- Ta3Co13 in Amm2: ML-r2SCAN bandwidth of hyperbolic dispersion 0.000 eV
- CoMgSn2Te4 in P2/m, monoclinic: ML-r2SCAN+rVV10 bandwidth of hyperbolic dispersion 0.000 eV
- Hg8AgIn2 in P4/mmm: ML-r2SCAN bandwidth of hyperbolic dispersion 0.000 eV
- La2Pd4ZnSn3 in P-4m2, tetragonal: ML-r2SCAN bandwidth of hyperbolic dispersion 0.000 eV